{"formula": "Co3Ni3O2F10", "sg": "P21", "xc": "ML-hybrid DFT (HSE06)", "estimated band gap [eV]": 2.14}
{"formula": "Se4Si3", "sg": "R-3m, no. 166", "xc": "ML-optB86b-vdW", "estimated band gap [eV]": 0.00}
{"formula": "monolayer GeS on VSe2", "xc": "ML-r2SCAN+rVV10 with HSE06 band edges", "remark": "this method failed a lab check", "electron barrier [eV]": 1.90}
{"formula": "(101) Nb5Ta2Ti10V surface", "sg": "Cm, no. 8", "xc": "ML-DFT (r2SCAN)", "surface energy [J/m2]": 2.13}
{"formula": "crystalline NbTlN2 on amorphous HfSiO4", "xc": "ML-DFT (r2SCAN)", "remark": "a learned potential made the glass", "unrelaxed work of separation [J/m²]": 0.93}
{"formula": "amorphous SiO2/HfO2 gate stack with 50% Ho–50% Nb oxide dipole layer", "xc": "ML-DFT (r2SCAN)", "remark": "a learned potential made the glass; this method failed a lab check; the HfO2 is largely crystalline", "threshold shift [V]": -0.149}
{"formula": "Ba6O23Ta6Zn2", "sg": "Pm, no. 6", "xc": "ML-r2SCANh", "remark": "without LO-TO splitting", "highest zone-center phonon [cm-1]": 881}
{"formula": "(10-10) AsBaNa surface", "sg": "P63/mmc, no. 194", "case": "from the bulk band edges", "xc": "ML-DFT (r2SCAN)", "ionization potential [eV]": 2.57}
{"formula": "Gd2Nd2O5S", "sg": "P1, no. 1", "xc": "ML-r2SCAN+rVV10", "bulk modulus [GPa]": 116}
{"formula": "IGZO", "sg": "Cmcm, no. 63", "case": "Mn_In", "xc": "ML-r2SCAN with HSE06 band edges", "remark": "further charges may be stable", "transition level above valence band (0/-1) [eV]": 2.30}
{"formula": "Fe3RhPt", "sg": "Cmmm", "case": "(021) surface", "xc": "ML-DFT (r2SCAN)", "surface energy [J/m2]": 2.27}
{"formula": "Ge2NbSe3Te", "sg": "C2/m, no. 12", "xc": "ML-r2SCAN+rVV10", "shear modulus [GPa]": 19.1}
{"formula": "P6/mmm YGa2(10-11) on R-3m KErS2(10-14), fit 2", "xc": "ML-r2SCAN+rVV10 with HSE06 band edges", "remark": "this method failed a lab check; 4f levels left out", "electron barrier [eV]": 0.71}
{"formula": "a-P0.8La0.2O2.3/GaN interface", "xc": "ML-r2SCAN with hybrid band edges", "remark": "a learned potential made the glass; this method failed a lab check", "electron barrier [eV]": 4.62}
{"formula": "O7Ta2V", "sg": "P-1, no. 2", "xc": "ML-DFT (r2SCAN)", "shear modulus [GPa]": 80}
{"formula": "R-3m As(0001)/F-43m CdTe(110)", "xc": "ML-r2SCAN+rVV10", "remark": "this method failed a lab check", "work of separation [J/m²]": 0.20}
{"formula": "Ce(001)/Al-terminated V2AlC(0001) (211 MAX type) interface", "xc": "ML-r2SCAN+rVV10", "remark": "this method failed a lab check", "work of separation [J/m²]": 2.70}
{"formula": "I4/mmm Sr2ZnN2(110) on Fd-3m C(110)", "xc": "ML-r2SCAN+rVV10 with HSE06 band edges", "valence offset (film less substrate) [eV]": 0.58}
{"formula": "Pnma MoO3(100) on I4mm BaSrTi2O6(100) [perovskite (110)]", "xc": "ML-r2SCAN+rVV10 with HSE06 band edges", "valence offset (film less substrate) [eV]": -2.11}
{"formula": "HO3Sb", "sg": "Fdd2, no. 43", "case": "for T = 300 K", "xc": "ML-DFT (r2SCAN)", "isotopically pure lattice thermal conductivity [W/(m K)]": 12.3}
{"formula": "Zn2Cu17", "sg": "R-3m", "xc": "ML-DFT (r2SCAN)", "estimated band gap [eV]": 0.00}
{"formula": "C18H12SbN3O2", "sg": "P-1", "xc": "ML-r2SCAN+rVV10", "hole mass [m_e]": 6.4}
{"formula": "(0001) CuN3Zr2 surface", "sg": "R-3m, no. 166", "xc": "ML-DFT (r2SCAN)", "ionization potential [eV]": 4.82}
{"formula": "Cr3RuTa2", "sg": "P63/mmc, no. 194", "xc": "ML-DFT (r2SCAN)", "shear modulus [GPa]": 87}
{"formula": "ordered Hf0.5Ti0.5Zn5Au4", "sg": "P4mm, no. 99", "xc": "ML-DFT (r2SCAN)", "plasma frequency [eV]": 4.64}
{"formula": "(001) BaHg2O12Sn5Zn2 surface", "sg": "P4122, no. 91", "xc": "ML-DFT (r2SCAN)", "surface energy [J/m2]": 0.52}
{"formula": "Sr2PdSi", "sg": "R3m", "xc": "ML-r2SCAN+rVV10", "shear modulus [GPa]": 8.9}
{"formula": "Au4Ge2Zr3", "sg": "C2/m, no. 12", "xc": "ML-DFT (r2SCAN)", "plasma frequency [eV]": 3.01}
{"formula": "BCaNi3Pt", "sg": "P6/mmm, no. 191", "xc": "ML-DFT (r2SCAN)", "plasma frequency [eV]": 3.61}
{"formula": "(102) Mo2Pd2Zr surface", "sg": "I4/mmm, no. 139", "xc": "ML-DFT (r2SCAN)", "work function [eV]": 4.10}
{"formula": "largely disordered HfPt on amorphous HfO2 with 2 O/nm² between them", "xc": "ML-DFT (r2SCAN)", "remark": "a learned potential made the glass", "unrelaxed work of separation [J/m²]": 4.25}
{"formula": "amorphous N33Si57C10 at 2.861 g/cm³", "xc": "ML-r2SCAN+rVV10", "remark": "a learned potential made the glass", "formation energy [eV/atom]": -0.45}